Properties predicted by machine learning for materials that may not exist (not simulated directly):

compound; symmetry; system; functional; remark; result
Ag2MgGeS4; Pc; -; ML-DFT-r2SCAN; -; infrared intensity I_IR of the strongest IR-active phonon 340 km/mol
Zr2CuGa4; Cmcm; -; ML-DFT-r2SCAN; -; figure of merit ρ_0λ 21.0 ×10⁻¹⁶ Ω m²
cubic RuS2(100)/cubic CdS(100) stack; -; -; ML-r2SCAN+rVV10 with HSE06 band edges; -; conduction band lineup (RuS2 measured from CdS) 0.10 eV
ZrPO4; P2/c; at 300 K; ML-r2SCAN+U; -; ω at 90% κ_ph accumulation 215 cm-1
La2Rh4ZnSb3; P-4m2; -; ML-DFT-r2SCAN; probably metallic, and in good metals electrons carry most of the heat; minimum lattice thermal conductivity 0.612 W/(m·K)
RhIn2; I4/mcm; -; ML-DFT-r2SCAN; -; vib. free energy (1000 K) -488 meV/atom
Y9Fe3N8; C2/m; -; ML-DFT-r2SCAN; -; absolute value of the spin polarization at E_F 3.4 %
C15H10BrNO2; Cc; -; ML-r2SCAN+rVV10; -; energy difference between the first and second conduction bands 0.01 eV
RaClF; P4/nmm; -; ML-r2SCAN+rVV10; -; in-plane electron effective mass m*_ab 0.45 mₑ
Mg2AuRh4Ga; P4/mmm; -; ML-DFT-r2SCAN; -; crystal density 10.5 g/cm3
MgZnSn2As4; I-4; Al-on-Mg substitution (Al_Mg), in the growth that favours it most; ML-r2SCAN+rVV10 with HSE06 band edges; further charges may be stable; defect formation energy of the 0 charge state for E_F at the valence band edge 0.45 eV
Na6Au2Zn; R-3m; -; ML-DFT-r2SCAN; -; interband imaginary permittivity ε″ at 0.5 eV 71
La4NiOTe6; P63mc; -; ML-r2SCAN and HSE06; -; largest electromechanical coupling k_t² 1.46 %
RbCuZrSe2Te; Cmcm; -; ML-r2SCAN shifted to the HSE06 gap; -; direct contribution to the absorption coefficient at 589 nm 14.9 per μm
AgV3O8; P21/m; -; ML-r2SCAN shifted to the HSE06 gap; -; optical constant n at 589 nm 2.73
Hf3Zn3PdP2; P-62m; -; ML-DFT-r2SCAN; -; v_t 2.52 km/s